Learned estimates of DFT results for known or invented materials.

formula, symmetry, system, method, result
Ba1 F6 Hg2, "P3̄1m, no. 162", at T = 300 K, ML-r2SCAN, lattice thermal conductivity κ_pure of isotopically pure material 1.3 W m⁻¹ K⁻¹
Pb3Mg2Se5, R-3m, -, ML-r2SCAN, "isotropic average of the lattice thermal conductivity tensor at 300 K without isotopic disorder (phonon Boltzmann equation, r2SCAN meta-GGA) 1.0 W m⁻¹ K⁻¹"
Ge1 Li2 Sr1 Te4, "I4̄2m, no. 121", -, ML-r2SCAN, "isotropic average of the lattice thermal conductivity tensor at 300 K without isotopic disorder (phonon Boltzmann equation, r2SCAN meta-GGA) 1.3 W m⁻¹ K⁻¹"
iron thioindate (FeIn₂S₄), "I4̄, no. 82", at T = 300 K, ML-r2SCAN, lattice thermal conductivity κ_pure of isotopically pure material 6 W m⁻¹ K⁻¹